Machine-learning estimates for possibly hypothetical materials (not simulated directly).

According to ML-r²SCAN+rVV10, amorphous Ge26Se44Te30 (remark: a learned potential made the glass) has a modulus of elasticity of 16.5 GPa.
According to ML-r²SCAN+rVV10, amorphous Si74Ge19Zr7 oxide (remark: a learned potential made the glass) has a modulus of elasticity of 62 GPa.
According to ML-r²SCAN+rVV10, amorphous Ti46Ge35Al19 oxide (remark: a learned potential made the glass) has a modulus of elasticity of 96 GPa.
According to ML-r²SCAN+rVV10, amorphous Si41Ag21Ga18Se20 (remark: a learned potential made the glass) has a modulus of elasticity of 66 GPa.
At the ML-r²SCAN+rVV10 level, melt-quenched amorphous Te-Ge-S (35 at.% Ge and 23 at.% S, balance Te) (remark: a learned potential made the glass) shows a modulus of elasticity of 22.2 GPa.
According to ML-r²SCAN+rVV10, melt-quenched amorphous Te-Nb-Ge (18 at.% Nb and 13 at.% Ge, balance Te) (remark: a learned potential made the glass) has a modulus of elasticity of 25.0 GPa.
At the ML-r²SCAN+rVV10 level, amorphous As17Ti44Te39 (remark: a learned potential made the glass) shows a modulus of elasticity of 48.8 GPa.
At the ML-r²SCAN+rVV10 level, melt-quenched amorphous strontium titanium scandium oxide (Sr0.57Ti0.25Sc0.18O1.34) (remark: a learned potential made the glass) shows a modulus of elasticity of 70 GPa.